Estimated by a model fitted to DFT

ML-predicted HSE06 gives an extra H atom between lattice sites adjacent to one Cd atom in place of a host Hf atom in polar orthorhombic HfO2 (remark: shallow levels aren't counted) a ε(-1/-3) referenced to the valence band edge of 4.45 eV.
surrogate HSE06 gives the Al_O substitutional defect with a single Fe atom replacing Al as its nearest neighbour in α-Al2O3 [R-3c] (remark: shallow levels aren't counted) a ε(-2/-3) referenced to the valence band edge of 7.65 eV.